YMn7Al4Ge6 [#4], vacancy-mediated Mn self-diffusion, path: the easiest / ML-r²SCAN on a learned potential's paths / diffusion energy barrier: 1.5 eV
amorphous Hf0.8Ba0.2O1.8 on monolayer MoTe2 / ML-r²SCAN with hybrid band edges (remark: a learned potential made the glass; this method failed a lab check) / conduction band offset (Hf0.8Ba0.2O1.8 minus MoTe2): 2.4 eV
K6Ce4U2Bi3Se16 [#12] / ML-r²SCAN+rVV10 / estimated electronic band gap: 0.2 eV
Bi3InO6 [#148], Bi-site Sn (SnBi), at the defect's most favorable μ limit / ML-r²SCAN with HSE06 band edges (remark: further charges may be stable) / ΔHf (EF = E_VBM + Eg/2): 1.0 eV
ZrTi2S6 [#167] / ML-HSE06 / clamped-ion dielectric permittivity ε(∞): 11
CoPt2Te4 [Fd-3m] / ML-r²SCAN / elastic shear modulus: 31 GPa
silver vanadium oxide (Ag2V4O11) [#12] / ML-HSE06 (remark: without LO-TO splitting) / highest optical phonon frequency at Γ: 1047 cm⁻¹
(100)-oriented CaF2·2H2O surface [#20] / ML-r²SCAN+rVV10 / surface energy σ: 0.5 J m-2
Be3Tl/a-SiO2 interface / ML-r²SCAN (remark: a learned potential made the glass; this method failed a lab check) / effective metal work function: 3.8 eV
Y2Co3Zn9 [#63] / ML-r²SCAN / ħω_p: 2.9 eV
SiO2-ZnO-Y2O3-ZrO2 glass (molar ratio 44:39.6:9.9:6.6) / ML-r²SCAN with HSE06's shift (remark: a learned potential made the glass; this method failed a lab check) / estimated Tauc band gap: 4.9 eV
Ti2TaGeC2 [#194] / ML-r²SCAN / ħω_p: 4.4 eV